Approximate values from a learned model for materials that may not exist

Calculations on scandium indium silver telluride (ScIn3Ag4Te8) (space group P2_12_12_1) with ML-r2SCAN+rVV10 yield a mean electron effective mass of 0.32 m_e. With ML-r2SCAN+U, we obtain for Bi2Ni2O5 (space group P21212) a mean electron effective mass of 0.80 m_e. With ML-r2SCAN meta-GGA, we obtain for Mo3TlSr4Se2O20 (space group P-1) a mean electron effective mass of 7.6 m_e. With ML-r2SCAN+rVV10, we obtain for Ag2CdGeSe4 (space group C2/c) a mean electron effective mass of 0.096 m_e.